Surrogate-model predictions

hexagonal La2O3 in P-3m1, O at an interstitial site as a nearest neighbour of one Ag atom in place of a host La atom
functional: ML-HSE06
E_B (neutral): 0.81 eV

monoclinic HfO2 in P21/c, W at a Hf site beside a Fe_Hf substitution
functional: ML-HSE06
stabilization energy of the pair in Fe_Hf(-1) + W_Hf(+2) → Fe_Hf–W_Hf(+1): 0.53 eV

θ-Al2O3, Ta_Al substitutional defect immediately neighbouring the O_i defect
functional: surrogate HSE06
complex binding energy, Ta_Al(0) + O_i(-2) → Ta_Al–O_i(-2): 1.04 eV

wurtzite GaN, single Cd atom replacing Ga and Mo on the Ga sublattice side by side
functional: surrogate HSE06
pair binding energy at total charge -1: 0.16 eV

cubic ZnSe, Ta_Zn substitutional defect as a nearest neighbour of one Nb atom in place of a host Zn atom
functional: ML-predicted HSE06
energy gain upon Nb_Zn(0) + Ta_Zn(0) → Nb_Zn–Ta_Zn(0): 0.58 eV

silicon, S substituting for Si beside Br replacing a Si atom
functional: ML-HSE06
binding energy (positive if they attract) (between neutral defects): 2.3 eV

cubic Y2O3 in Ia-3, single Ca atom replacing Y as a nearest neighbour of Fe at an interstitial site
functional: surrogate HSE06
binding energy (positive if they attract) (Ca_Y(-1) + Fe_i(0) → Ca_Y–Fe_i(-1)): 0.17 eV

wurtzite AlN in P63mc, first-neighbour pair formed by a single K interstitial and S on the N sublattice
functional: surrogate HSE06
binding energy, neutral complex from neutral partners: 0.98 eV

HfSiO4 in I41/amd, nearest-neighbour configuration of La at a site normally held by Hf and one F atom in an interstitial position
functional: ML-estimated HSE06
binding energy (positive if they attract) (Fermi level at the valence band's top): 0.5 eV

litharge-type SnO, Re on Sn's site next to Sc on Sn's site
functional: estimated HSE06
complex binding energy, Re_Sn(+2) + Sc_Sn(-1) → Re_Sn–Sc_Sn(+1): 0.69 eV

4H-SiC in P63mc, vanadium (V, which isn't a vacancy) on Si's site next to interstitial Na
functional: surrogate HSE
binding energy (positive if they attract) (vanadium_Si(-1) + Na_i(+1) → vanadium_Si–Na_i(0)): 0.92 eV

diamond, extra, interstitial lithium atom beside tin at a carbon site
functional: ML-HSE06
binding energy with pair and constituents neutral: 1.37 eV

monoclinic ZrO2, yttrium substituting for zirconium paired with interstitial sodium
functional: ML-estimated HSE06
complex binding energy for total charge 0: 0.3 eV

cubic BN, substitutional Y on the B site adjacent to substitutional Lu on the B site
functional: ML-estimated HSE06
equilibrium binding energy at mid-gap: 0.22 eV

zinc-blende GaAs in F-43m, extra Mn atom between lattice sites next to Cu substituting for Ga
functional: ML-estimated HSE06
pair binding energy at total charge -1: 1.07 eV

wurtzite ZnO, complex of aluminum on the zinc site and sulfur substituting for oxygen
functional: ML-estimated HSE06
binding energy for Al_Zn(+1) + S_O(0) → Al_Zn–S_O(+1): -0.33 eV

InGaZnO4 in P2/m, first-neighbour pair formed by a vacancy on the O sublattice and Be occupying one Ga site, an ordered alloy
functional: estimated HSE06
energy released by the reaction Be_Ga(-1) + v_O(+2) → Be_Ga–v_O(+1): 1.43 eV

tetragonal SrTiO3 in I4/mcm, interstitial chlorine beside aluminum substituting for strontium
functional: surrogate HSE06
binding energy in the neutral charge state: 1.3 eV

β-Si3N4, Fe on Si's site next to Ti on Si's site
functional: estimated HSE06
binding energy of the pair in charge state -2: -0.01 eV

sinoite (Si2N2O), substitutional C on the O sublattice next to Y in place of one Si atom
functional: ML-HSE06
defect-pair binding energy for C_O(0) + Y_Si(-1) → C_O–Y_Si(-1): -0.12 eV

bixbyite In2O3, nearest-neighbour configuration of a vacancy left by a missing O atom and one W atom in place of a host In atom
functional: ML-estimated HSE06
equilibrium binding energy at the conduction band's bottom: 0.15 eV

zircon, ZrSiO4, substitutional Cd on the Si sublattice paired with a P_Zr substitution
functional: ML-HSE06
binding energy (attraction positive) for Cd_Si(-2) + P_Zr(-3) → Cd_Si–P_Zr(-5): -1.28 eV

zinc-blende BAs, arsenic vacancy beside chlorine substituting for arsenic
functional: estimated HSE06
binding energy of the neutral pair: 1.41 eV

zinc-blende InP, Cr_i-Ni_i pair
functional: ML-HSE06
binding energy of the complex formed via Cr_i(+1) + Ni_i(0) → Cr_i–Ni_i(+1): 0.32 eV